Estimated by a model fitted to DFT

We ran surrogate r2SCAN+rVV10 on TiH2(101) grown on Ti3Se4(10-10) and found that its work of separation is 1.33 J/m².
We ran surrogate r2SCAN+rVV10 on a film of Mo(110) on TiSi2(111) (C54 structure) (remark: this method has passed no lab check, and failed one on pairs that react) and found that its work of separation is 3.84 J/m².
We ran surrogate r2SCAN+rVV10 on Ba3V2O8(01-15) grown on MgMoN2(10-12) and found that its work of separation is 1.19 J/m².
We ran surrogate r2SCAN+rVV10 on a film of Ce(111) on TiB(210) (FeB structure) (remark: this method has passed no lab check, and failed one on pairs that react) and found that its work of separation is 3.03 J/m².
We ran surrogate r2SCAN+rVV10 on monoclinic MoO2(10-1) grown on YMg(111) and found that its work of separation is 3.67 J/m².
We ran surrogate r2SCAN+rVV10 on ZrGe(001) grown on YZn(100) and found that its work of separation is 2.51 J/m².
We ran surrogate r2SCAN+rVV10 on ZrN(100) grown on NbP(001) and found that its work of separation is 5.12 J/m².
When Im-3m W(111) on Pm-3m MgAu(100) is calculated with surrogate r2SCAN+rVV10, the work of separation is 3.29 J/m².
When Fm-3m AgBr(100) on Pa-3 RuSe2(100) is calculated with surrogate r2SCAN+rVV10, the work of separation is 1.01 J/m².
We ran surrogate r2SCAN+rVV10 on Sr3Ti2O7(001) grown on TlBr(100) and found that its work of separation is 0.41 J/m².
When CoGe2(111) grown on Hf(10-11) is calculated with surrogate r2SCAN+rVV10, the work of separation is 3.77 J/m².
We ran surrogate r2SCAN+rVV10 on trigonal GeO2(10-10) grown on SrCu2O2(100) and found that its work of separation is 1.53 J/m².